{"compound": "NiPtTe₃", "space_group": "R-3m, #166", "method": "ML-r2SCAN+rVV10", "Fermi-level density of states [per eV per atom]": 0.389}
{"compound": "BaMgZnSi2", "space_group": "I-4m2", "method": "ML-r2SCAN", "Fermi-level density of states [per eV per atom]": 0.160}
{"compound": "Ba2MgAg4Ga3", "space_group": "P-4m2", "method": "ML-r2SCAN", "Fermi-level density of states [per eV per atom]": 0.689}
{"compound": "V6Ti2Fe", "space_group": "P-62m", "method": "ML-r2SCAN", "Fermi-level density of states [per eV per atom]": 1.05}
{"compound": "Ba₂Ir₂ZnSn₃", "space_group": "Cm, #8", "method": "ML-r2SCAN", "Fermi-level density of states [per eV per atom]": 0.488}
{"compound": "TaRhCu", "space_group": "Pnma, #62", "method": "ML-r2SCAN", "Fermi-level density of states [per eV per atom]": 0.473}
{"compound": "La₂PrVNi₆Ge₃", "space_group": "P1, #1", "method": "ML-r2SCAN", "Fermi-level density of states [per eV per atom]": 0.654}
{"compound": "Cr₄Mn₂Ga₃C₃", "space_group": "C2/c, #15", "method": "ML-r2SCAN", "Fermi-level density of states [per eV per atom]": 0.348}
{"compound": "SrNi2AsP", "space_group": "I4mm", "method": "ML-r2SCAN", "Fermi-level density of states [per eV per atom]": 0.630}
{"compound": "Ag3Al4", "space_group": "P-1", "method": "ML-r2SCAN", "Fermi-level density of states [per eV per atom]": 0.292}
{"compound": "La3NiCs2", "space_group": "P-3m1", "method": "ML-r2SCAN", "Fermi-level density of states [per eV per atom]": 0.97}
{"compound": "Fe2TaGa6", "space_group": "P6/mmm", "method": "ML-r2SCAN", "Fermi-level density of states [per eV per atom]": 0.310}